Learned estimates of DFT results for known or invented materials.

crystal & theory & remark & Schottky barrier to the conduction band [eV] \\
\hline
film of MgY on Si(001), with Te segregated at the interface & ML-r2SCAN with HSE06 band edges & this method failed a lab check & 0.2 \\
film of Sc on β-Ga2O3(001) & ML-r2SCAN with HSE06 band edges & this method failed a lab check & 0.0 \\
film of NiAl on Si(111) & ML-r2SCAN with HSE06 band edges & this method failed a lab check & 0.5 \\
film of PdSn4 on BeTe(001) & ML-r2SCAN with HSE06 band edges & this method failed a lab check & 1.8 \\
film of Mo3Si on AlN(10-10) & ML-r2SCAN with HSE06 band edges & this method failed a lab check & 2.6 \\
film of Zr3Ga2 on O-terminated diamond(001) & ML-r2SCAN with HSE06 band edges & this method failed a lab check & 3.2 \\
film of Zr2Rh on AlGaN2(0001) & ML-r2SCAN with HSE06 band edges & this method failed a lab check & 1.0 \\
film of VIr on ZnO(10-10) & ML-r2SCAN with HSE06 band edges & this method failed a lab check & -0.1 \\
ScCu on β-Ga2O3(-201) & ML-r2SCAN with HSE06 band edges & this method failed a lab check & -0.3 \\
film of BeCu on BeTe(110) & ML-r2SCAN with HSE06 band edges & this method failed a lab check & 1.5 \\
film of ErSb on 6H-SiC(000-1) & ML-r2SCAN with HSE06 band edges & this method failed a lab check; 4f levels left out & 2.1 \\
film of NbCr2 on InGaP2(110) & ML-r2SCAN with HSE06 band edges & this method failed a lab check & 0.8 \\
MgIr2 on ZnO(10-10) & ML-r2SCAN with HSE06 band edges & this method failed a lab check & -0.1 \\
film of Be4B on Ge(001) & ML-r2SCAN with HSE06 band edges & this method failed a lab check & 0.5 \\
film of AuGa on c-BN(001) & ML-r2SCAN with HSE06 band edges & this method failed a lab check & 3.2 \\
Cu2Sb on Si(111), with segregated Y & ML-r2SCAN with HSE06 band edges & this method failed a lab check & 0.4 \\